compound; symmetry; case; method; solution energy referenced to the solute's elemental chemical potential [eV]
Rh; Fm3̄m, cubic; Ge at infinite dilution; ML-r²SCAN; -0.80
Pd; Fm3̄m, cubic; Ni at infinite dilution; ML-r²SCAN; 0.03
Ti; P6₃/mmc, hexagonal; Mn at infinite dilution; ML-r²SCAN; 0.12
Al; I4₁/amd, tetragonal; Au at infinite dilution; ML-r²SCAN; -0.46
P; Cmce; dilute W solute; ML-r2SCAN+rVV10; 1.49
C; P6₃/mmc, hexagonal; Bi at infinite dilution; ML-r2SCAN+rVV10; 7.61
Pt; Fm-3m; dilute Al solute; ML-r²SCAN; -2.96
Mo; Im-3m; dilute W solute; ML-r²SCAN; -0.18
La; P6₃/mmc, hexagonal; Nb at infinite dilution; ML-r²SCAN; 1.23
β-Co; -; Ba at infinite dilution; ML-r²SCAN; 5.82